Approximate values from a learned model for real and hypothetical materials (not first-principles results)

When monolayer MoSi2N4 contacted by Ir(110) is calculated with ML-r²SCAN+rVV10 with HSE06 band edges (remark: this method failed a lab check), the electron barrier height is 0.28 eV. When monolayer ZrSe2 contacted by TaSe2 is calculated with ML-r²SCAN+rVV10 with HSE06 band edges (remark: this method failed a lab check), the electron barrier height is 0.64 eV. When monolayer Bi2Se3 contacted by Ru(11-20) is calculated with ML-r²SCAN+rVV10 with HSE06 band edges (remark: this method failed a lab check), the electron barrier height is -0.45 eV. When monolayer MoS2 contacted by NiSi2(110) is calculated with ML-r²SCAN+rVV10 with HSE06 band edges (remark: this method failed a lab check), the electron barrier height is 0.73 eV. We ran ML-r²SCAN+rVV10 with HSE06 band edges on monolayer BiOI on ZrSiSe (remark: this method failed a lab check) and found that its electron barrier height is 0.11 eV. We ran ML-r²SCAN+rVV10 with HSE06 band edges on monolayer ZrSe2 on CoSi2(111) (remark: this method failed a lab check) and found that its electron barrier height is 0.30 eV. We ran ML-r²SCAN+rVV10 with HSE06 band edges on monolayer PdSe2 on Ga(010) (remark: this method failed a lab check) and found that its electron barrier height is 0.93 eV. We ran ML-r²SCAN+rVV10 with HSE06 band edges on monolayer PtSe2 contacted by TaC(100) (remark: this method failed a lab check) and found that its electron barrier height is 0.58 eV. We ran ML-r²SCAN+rVV10 with HSE06 band edges on monolayer SnSe2 contacted by Ta(110) (remark: this method failed a lab check) and found that its electron barrier height is 0.61 eV. When monolayer phosphorene contacted by TaN(100) is calculated with ML-r²SCAN+rVV10 with HSE06 band edges (remark: this method failed a lab check), the electron barrier height is 0.36 eV. We ran ML-r²SCAN+rVV10 with HSE06 band edges on monolayer WSe2 contacted by TiS2 (remark: this method failed a lab check) and found that its electron barrier height is 1.91 eV. We ran ML-r²SCAN+rVV10 with HSE06 band edges on monolayer ZrNCl contacted by Cu(100) (remark: this method failed a lab check) and found that its electron barrier height is 0.12 eV.